Surrogate-model predictions

1. monoclinic TaON(11-1) on a MoSi2-type OsAl$_{2}$(001) substrate: ML-estimated r²SCAN+rVV10 W$_{sep}$ 2.21 J m⁻²
2. tetragonal Ir$_{3}$Si(001) on an orthorhombic Ti$_{6}$Ge$_{5}$(010) substrate: ML-estimated r²SCAN+rVV10 W$_{sep}$ 4.73 J m⁻²
3. tetragonal Cu₂ZnGeS₄ (001)/rhombohedral BaTiF₆ (101̄0): ML-estimated r²SCAN+rVV10 W$_{sep}$ 0.27 J m⁻²
4. Pbcn W2C(010) on P42/mnm TiO2(110): ML-estimated r²SCAN+rVV10 (remark: this method failed a lab check: work of separation) W$_{sep}$ 2.23 J m⁻²
5. hcp Os(0001) on a β-Ta$_{2}$N(0001) substrate: ML-estimated r²SCAN+rVV10 W$_{sep}$ 6.38 J m⁻²
6. tetragonal Ca$_{4}$Sb$_{2}$O(001) on a cubic RbI(100) substrate: ML-estimated r²SCAN+rVV10 W$_{sep}$ 0.23 J m⁻²
7. cubic Fe$_{3}$O$_{4}$(100) on a tetragonal TiAl(001) substrate: ML-estimated r²SCAN+rVV10 W$_{sep}$ 3.9 J m⁻²
8. hexagonal YCu$_{5}$(0001) on a rock-salt TbTe(100) substrate: ML-estimated r²SCAN+rVV10 W$_{sep}$ 1.61 J m⁻²